compound  symmetry  case  method  remark  result
Pt(110)/cubic BN(110)  -  -  ML-r2SCAN+rVV10 with HSE06 band edges  this method failed a lab check  electron barrier 3.35 eV
ordered Sr₁.₅Ca₀.₅GePtO₆  P1̄  -  ML-r2SCAN+U  without LO-TO splitting  top optical phonon 765 cm-1
Dy6AlV3Ga2O18  P-1  -  ML-r2SCAN+U  4f levels left out  estimated band gap 1.33 eV
amorphous Sb15Te34Se51  -  -  ML-r²SCAN  a learned potential made the glass  static dielectric constant 27.2
Ba₂SrLi₂WO₇  I4/m  temperature: 300  ML-r²SCAN  -  mean lattice thermal conductivity with one isotope of each element at 300 K by the Boltzmann equation in r2SCAN 2.05 W/(m K)
C₃H₉Au₂N  P2₁/c  -  ML-r2SCAN+rVV10  -  mean electron mass 0.62 m_e
monolayer BiOBr on Bi(01-12)  -  -  ML-r2SCAN+rVV10  -  unrelaxed work of separation 0.25 J/m²
Al₀.₆₂₅In₀.₃₇₅As/Mg₀.₈₁₂₅Cd₀.₁₈₇₅Se on a (001) InP substrate  -  -  ML-HSE06+SOC  this method failed a lab check  electron barrier from the first layer into the second -0.01 eV
Pm-3n Mo3Ga(110) on F-43m NbRuSb(110)  -  -  ML-r2SCAN+rVV10 with HSE06 band edges  this method failed a lab check  electron barrier 0.40 eV
RbNbSe₃  Cmc2₁  -  ML-vdW-DF-cx  -  energy of formation -0.99 eV/atom
Be on 6H-SiC(000-1)  -  -  ML-r2SCAN with HSE06 band edges  this method failed a lab check  electron barrier 1.78 eV
LiThAgAs2  P-3m1  -  ML-HSEsol  -  static permittivity 23.4
LiCuAl₂Ge₄O₈  P1  -  ML-r²SCAN  -  bulk modulus 56 GPa
NaCuO  P4/nmm  -  ML-r²SCAN  -  static permittivity 6.7
49.2SnO₂–39.1SiO₂–11.7Al₂O₃ glass (mol%)  -  -  ML-r²SCAN  a learned potential made the glass  static dielectric constant 9.0
Rb₈Li₈Mn₇FeO₁₆  Cm  -  ML-r²SCAN  -  bulk modulus 55 GPa
NbAlVFe₂RhO₈  P4₂/nnm  -  ML-TASK  -  estimated band gap 0.18 eV
InAlO3  P63/mmc  Ti on Al's site, in the growth that favours it most  ML-r2SCAN with HSE06 band edges  further charges may be stable  formation energy with Fermi level in mid gap -0.60 eV
29Al₂O₃–45.5SiO₂–9B₂O₃–16.6BaO glass (mol%)  -  -  ML-r2SCAN+rVV10  a learned potential made the glass  Young's modulus 68 GPa
Pa2CCl  R-3m  -  ML-HSE06+D3  -  estimated band gap 0.00 eV
PdZn₁₂ (111)  I4/mmm  -  ML-r²SCAN  -  surface energy 0.95 J/m2
AgCu₂PS₄ (010)  Pmn2₁  -  ML-r²SCAN  -  ionization energy 5.34 eV
83.1SiO₂–6.6La₂O₃–7.7ZrO₂–2.7Y₂O₃ glass (mol%)  -  -  ML-r2SCAN with HSE06's shift  a learned potential made the glass; this method failed a lab check  estimated Tauc gap 6.20 eV
amorphous Si46Al34La20 oxide  -  -  ML-r2SCAN+rVV10  a learned potential made the glass  density 3.50 g/cm³
RbMn₂VPO₈  P2₁/c  -  ML-r2SCAN+U  -  estimated band gap 1.62 eV
KCu2S3  P21/c  (111) surface, from the bulk band edges  ML-r²SCAN  -  ionization energy 4.48 eV
Y(0001) on TiO2(110) (rutile structure)  -  -  ML-r2SCAN+rVV10 with HSE06 band edges  -  electron barrier 0.31 eV
AlP/GaSb₀.₂₅As₀.₇₅ on a (001) InP substrate  -  -  ML-HSE06+SOC  this method failed a lab check  hole barrier from the first layer into the second -0.97 eV
HfSiS(001)/ZnSiAs₂(101) junction  -  -  ML-r2SCAN+rVV10  this method failed a lab check  work of separation 0.31 J/m²
GaNbF₆ (110)  I4/mmm  -  ML-r2SCAN+U  -  surface energy 0.04 J/m2
a-B₂Si₂O₇ on an InGaSb₂ substrate  -  -  ML-r2SCAN with hybrid band edges  a learned potential made the glass; this method failed a lab check  electron barrier 4.82 eV
Zr5Si3 on diamond(111)  -  -  ML-r2SCAN with HSE06 band edges  this method failed a lab check  electron barrier 4.05 eV